Hf$_3$GeO$_8$ (space group C222$_1$) was studied in ML-r²SCAN, where its specific heat c$_v$ at 298 K equals 0.304 J g⁻¹ K⁻¹.
Within ML-r2SCAN+rVV10, Cs$_2$As$_3$ (space group Fmmm) is found to have a specific heat c$_v$ at 298 K of 0.246 J g⁻¹ K⁻¹.
Within ML-r²SCAN, Y$_2$Ge$_3$Se$_2$N$_4$O$_5$ (space group P-42$_1$m) is found to have a specific heat c$_v$ at 298 K of 0.429 J g⁻¹ K⁻¹.
Within ML-r²SCAN, SrPtB$_2$O$_6$ (space group R-3) is found to have a specific heat c$_v$ at 298 K of 0.388 J g⁻¹ K⁻¹.
BeSe (beryllium selenide) (space group Fm-3m) was studied in ML-r²SCAN, where its specific heat c$_v$ at 298 K equals 0.481 J g⁻¹ K⁻¹.
Ag$_2$Ca$_5$Ge$_2$P$_4$ (space group P-1) was studied in ML-r²SCAN, where its specific heat c$_v$ at 298 K equals 0.442 J g⁻¹ K⁻¹.
Within ML-r²SCAN, NbCu$_3$Se$_3$O (space group R3m) is found to have a specific heat c$_v$ at 298 K of 0.340 J g⁻¹ K⁻¹.
Cu$_2$HfRb$_2$Te$_2$Se$_{10}$ (space group P-1) was studied in ML-r2SCAN+rVV10, where its specific heat c$_v$ at 298 K equals 0.267 J g⁻¹ K⁻¹.
Ag$_6$ZnCa$_2$F$_{18}$ (space group C2/m) was studied in ML-r²SCAN, where its specific heat c$_v$ at 298 K equals 0.530 J g⁻¹ K⁻¹.
Ca$_2$Ta$_2$O$_7$ (calcium pyrotantalate) (space group P2$_1$) was studied in ML-r²SCAN, where its specific heat c$_v$ at 298 K equals 0.383 J g⁻¹ K⁻¹.
Within ML-r²SCAN, YLuO$_4$ (space group Cm) is found to have a specific heat c$_v$ at 298 K of 0.355 J g⁻¹ K⁻¹.
Ti$_2$YN (space group Cmmm) was studied in ML-r²SCAN, where its specific heat c$_v$ at 298 K equals 0.422 J g⁻¹ K⁻¹.